# Properties predicted by machine learning

formula; symmetry; system; functional; remark; result
titanium ruthenium tin phosphide Ti2Ru4SnP; I41/amd, No. 141; (103)-oriented surface; ML-r2SCAN+rVV10; -; surface energy 2.39 J/m²
Pd2Si(10-10) (P-62m)/SrCu2S2(100) (Pnma) contact; -; -; ML-r2SCAN+rVV10 with HSE06 band edges; this method failed a lab check; electron barrier 1.40 eV
AgAlO2(10-10) (P63/mmc) covered by NiFe2O4(010) (Imma) [spinel (110)]; -; -; ML-r2SCAN+rVV10 with HSE06 band edges; -; valence offset (film less substrate) 0.13 eV
As3PS4; P1; -; ML-r2SCAN+rVV10; -; bulk modulus 14.6 GPa
Mn4TcNi8Se11O3; C2/c, No. 15; -; ML-r2SCAN; -; estimated band gap 0.00 eV
a-Ge0.55Si0.12Te0.09Se0.24; -; -; ML-r2SCAN; a learned potential made the glass; static dielectric constant 19.1
wurtzite NiO; -; Ni_O–O_Ni double antisite, charge: 0; ML-r2SCAN+U; -; energy to exchange two nearby atoms 11.40 eV
Pt3Al; Pm-3m; (111) surface; ML-BEEF-vdW, on RPBE's structures; -; adsorption energy of H by BEEF-vdW -0.46 eV
a-Si0.35P0.29B0.24Ca0.12O1.905; -; -; ML-r2SCAN+rVV10; a learned potential made the glass; formation energy -2.73 eV/atom
Rb2ZrTe3O12; R-3m, No. 166; -; ML-r2SCAN0; -; electronic permittivity 3.22
Co0.79La0.05P0.16 metallic glass; -; -; ML-r2SCAN; a learned potential made the glass; formation energy -0.13 eV/atom
titanium gallium silicide TiGa3Si2; Fm-3m, No. 225; -; ML-r2SCAN; -; estimated band gap 0.00 eV